Estimates, from a fitted model

Each compound, then its ML-estimated modulus of compression [GPa]
Li6Fe3W2S6O30: 52
CeLi2Sb2: 42.6
Cs0.83Fe1.376Ti0.344Se2: 26.9
AsCoO4: 61
Cs3Ni20: 97
Gd2Zr2Se7: 65
Na2ZrBr6: 13.0
CoB4: 242